Properties predicted by machine learning for materials that may not exist (not first-principles results)

| Compound | Space group | Case | Functional | Remark | Result |
|---|---|---|---|---|---|
| Na2AlPSe2S4 | P1 | - | ML-GW (G0W0@r2SCAN) | - | estimated VBM–CBM gap 3.7 eV |
| YNi in contact with H-terminated diamond(100) | - | - | ML-r2SCAN with HSE06 band edges | this method failed a lab check | n-SBH 3.3 eV |
| Zr2Ti3Si4 | Pnma | (110) surface | ML-r2SCAN meta-GGA | - | workfunction 4.1 eV |
| P4/nmm ThOSe(001) on Pnma SrHfO3(010) | - | - | ML-r2SCAN+rVV10 with HSE06 band edges | - | valence-band offset (ThOSe minus SrHfO3) 0.6 eV |
| glassy Ge–Sb–S (39 at.% Ge, 30 at.% Sb and 31 at.% S) | - | - | ML-r2SCAN meta-GGA | a learned potential made the glass | low-frequency dielectric constant 26 |
| BeAl2O(BO3)2 | R32 | O vacancy | ML-DD-RSH-CAM | further charges may be stable | charge-state transition level (0/−1) referenced to the VBM 9.0 eV |
| CaGeN2(110) on top of MnS(100) | - | - | ML-r2SCAN+rVV10 with HSE06 band edges | - | valence-band offset (CaGeN2 minus MnS) -1.0 eV |
| monoclinic Gd2TiO5 | Cc, No. 9 | - | ML-r2SCAN meta-GGA | - | static dielectric constant 20 |
| HfGe3O8 | Immm | Ge and Hf on each other's sites, charge: 0 | ML-r2SCAN meta-GGA | - | ΔE for site exchange of a nearby atom pair -0.1 eV |
| monoclinic Cs8Cd9Te15 | Cm, No. 8 | - | ML-r2SCAN+rVV10 | - | elastic shear modulus 9 GPa |
| glassy yttrium silicon tantalum oxide (Si/(Y+Si+Ta) = 0.37, Ta/(Y+Si+Ta) = 0.19) | - | - | ML-HSE06 hybrid DFT | a learned potential made the glass | estimated band gap including tail states 5.3 eV |
| amorphous La50Hf18Al16Zr16 oxynitride with 46% N | - | - | ML-r2SCAN with HSE06's shift | a learned potential made the glass; this method failed a lab check | estimated Tauc-plot optical bandgap 3.2 eV |
| BaSc2Se4 | Pnma | neutral Ba vacancy, Ba-rich | ML-r2SCAN meta-GGA | - | defect formation enthalpy ΔHf 6.0 eV |
| trigonal MgCdZnAs2 | P3m1, No. 156 | - | ML-r2SCAN+rVV10 | - | estimated VBM–CBM gap 0.4 eV |
| cubic TmNiBi | F-43m, No. 216 | neutral V_Bi, Bi-rich | ML-r2SCAN meta-GGA | - | defect formation enthalpy ΔHf 4.6 eV |
| tetragonal Sr2NiFe3Sn4 | P-4m2, No. 115 | - | ML-r2SCAN meta-GGA | - | intraband plasma frequency 2.3 eV |